Estimates, from a fitted model

Columns: ML-estimated refraction index; ML-estimated hardness [HV]; ML-estimated static dielectric constant
Ca2MgAs2(H2O5)2 | 1.7, 451, 9
Ti₂Ca₂GeCO₁₀ | 2.0, 545, 44
Ca5P4H10O20 | 1.6, 279, 7.7
MgS0.8Te0.2O4 | 1.6, 420, 6.8
SrAgF₃ [Pnma, no. 62] | 1.5, 148, 11
MnMgTe₂As₂O₁₂ | 1.8, 535, 9
K₂SrRu₂O₆ [R3̄m, no. 166] | 2.2, 609, 17
Mo₂Dy₄H₂S₂O₁₇ | 1.9, 469, 10
Y0.4La0.6ScO3 | 2.1, 908, 26
Na₀.₇Li₀.₃AgC₂N₂ | 1.7, 155, 5.5
CuGe₂N₂ | 2.9, 884, 13
PtRb₂Br₆ | 2.1, 87, 6.5
YRbBr₄ | 1.7, 50, 6.9
Zn₂MgP₂H₄O₁₀ | 1.6, 449, 7.4
Bi₁.₇Sb₀.₃Te₁.₈₄₇₇S₁.₁₃₆₃I₀.₀₀₅ | 5.6, 82, 100
H₄BrNO₄ | 1.6, 17.7, 5.2